| Compound | Space group | Case | Functional | Remark | Result |
|---|---|---|---|---|---|
| Sr3Zn2Ga4 | C2/m | - | ML-r2SCAN | - | ΔEf -0.47 eV atom⁻¹ |
| B12In20Se39Ti29 glass | - | - | ML-r2SCAN+rVV10 | a learned potential made the glass | elastic modulus (E) 50.2 GPa |
| Li solute in Cu at 450 K | - | - | ML-r2SCAN | - | Gibbs free energy of grain boundary segregation -0.26 eV |
| K4MgTi2Te2O8 | P2/c | - | ML-r2SCAN+U | - | effective mass of electrons 1.38 m0 |
| Mo(110)/zircon-type YPO4(100) | - | - | ML-r2SCAN+rVV10 with HSE06 band edges | - | n-type barrier height 3.29 eV |
| Rb2BaNbAsPbO8 | P21 | (101) surface | ML-r2SCAN | - | ionization potential 4.66 eV |
| Fe(110)/fluorite-type SrF2(111) | - | - | ML-r2SCAN+rVV10 with HSE06 band edges | - | n-type barrier height 3.06 eV |
| HfW2/GaAs(001) stack | - | - | ML-r2SCAN | - | interface energy 0.56 J/m2 |